These calculated values have been blurred a little, so none is exact

formula, space group, system, functional, remark, result
wurtzite AlN, P63mc, B on Al's site next to Ca on Al's site, approximate hybrid DFT (HSE06), -, "E_b (B_{Al} (q = +1) + Ca_{Al} (q = 0) ⇌ (B_{Al}–Ca_{Al}) (q = +1), positive if bound) 0.71 eV"
gallium(III) nitride (GaN), -, Mn-Sn pair (Mn_{Ga}–Sn_{Ga}), approximate hybrid DFT (HSE06), -, "E_b (Mn_{Ga} (q = 0) + Sn_{Ga} (q = +1) ⇌ (Mn_{Ga}–Sn_{Ga}) (q = +1), positive if bound) -0.05 eV"
β-gallia, -, Zn-H pair (Zn_{Ga}–Hᵢ), approximate hybrid DFT (HSE06), -, "E_b (Zn_{Ga} (q = -1) + Hᵢ (q = +1) ⇌ (Zn_{Ga}–Hᵢ) (q = 0), positive if bound) 0.85 eV"
α-quartz silicon dioxide, -, C-Mg pair (C_{O}–Mg_{Si}), approximate hybrid DFT (HSE06), C_O–Mg_Si(-3) may not be converged, "E_b (C_{O} (q = -1) + Mg_{Si} (q = -2) ⇌ (C_{O}–Mg_{Si}) (q = -3), positive if bound) -1.58 eV"
4H-silicon carbide, -, S-Sc pair (S_{C}–Sc_{Si}), approximate hybrid DFT (HSE06), -, "E_b (Fermi level in the middle of the gap, positive if bound) 1.62 eV"
m-hafnium dioxide, -, Nb-Sr pair (Nb_{Hf}–Sr_{Hf}), approximate hybrid DFT (HSE06), -, "E_b (Nb_{Hf} (q = +1) + Sr_{Hf} (q = -2) ⇌ (Nb_{Hf}–Sr_{Hf}) (q = -1), positive if bound) 0.56 eV"
monoclinic ordered Hf₀.₅Zr₀.₅O₂, "Pc, no. 7", "Al-Mg pair (Al_{Hf}–Mg_{Hf}), compositionally ordered alloy", approximate hybrid DFT (HSE06), the host may rearrange around Al_Hf–Mg_Hf(+1); a lower state of Al_Hf–Mg_Hf(+1) may be missing; the host may rearrange around Al_Hf(+1); the host may rearrange around Mg_Hf(+1); a lower state of Mg_Hf(+1) may be missing, "E_b (Fermi level at the host's own trapped hole's level, positive if bound) 1.7 eV"